A fitted model's guesses for possibly hypothetical materials (not calculations).

1. Na21Ta4C3N12 (I-4): ML-r2SCAN meta-GGA shear elastic modulus 16.5 GPa
2. Na2V(O2)3 (R-3): ML-r2SCAN+U predicted band-gap energy 2.13 eV
3. cubic C(100) on cubic AlSb(110): ML-r2SCAN+rVV10 with HSE06 band edges band offset VBM(C) − VBM(AlSb) -0.30 eV
4. Cu2InBSe4 (I-42m), neutral Se vacancy, Se-rich: ML-r2SCAN+rVV10 ΔEf 2.31 eV
5. Ti5O3 (R3m): ML-r2SCAN meta-GGA predicted band-gap energy 0.00 eV
6. TiNb2MoReB4C3 (P3m1): ML-r2SCAN meta-GGA formation energy from the elements -0.60 eV atom⁻¹
7. V3Ga3BiB13 (P6/mmm): ML-r2SCAN+rVV10 formation energy from the elements -0.28 eV atom⁻¹
8. Hg2SnSiP4 (I-4): ML-r2SCAN meta-GGA valence-band hole effective mass 0.41 m₀
9. P63/m Si3N4(10-10) on P4/nmm LaCuOSe(100): ML-r2SCAN+rVV10 (remark: this method failed a lab check) work of interfacial separation 1.72 J/m^2
10. amorphous SnO2-In2O3-ZnO (molar ratio 65.4:25.8:8.8): ML-r2SCAN+rVV10 (remark: a learned potential made the glass) ΔEf -1.75 eV atom⁻¹
11. TbCuPb2(102) surface (P4/nmm): ML-RPBE H adsorption energy (RPBE) -0.13 eV
12. FeO2H (Cmcm): ML-r2SCAN+U (remark: without LO-TO splitting) highest optical phonon frequency at Γ 3328 cm-1
13. amorphous C96B4 (ρ = 3.367 g/cm³): ML-r2SCAN+rVV10 (remark: a learned potential made the glass) ΔEf 0.57 eV atom⁻¹
14. Au3Cu/AlGaSb2(001) stack: ML-r2SCAN meta-GGA specific interface energy γi 0.19 J/m^2
15. Ca3InAsTe3(211) surface (Pm-3m): ML-r2SCAN+rVV10 surface energy per unit area 0.55 J/m^2
16. NaLiPdSe2 (Cmc2_1), Pd antisite on the Na site: ML-DD-RSH-CAM (remark: further charges may be stable) transition level ε(+/0) measured from the VBM 0.97 eV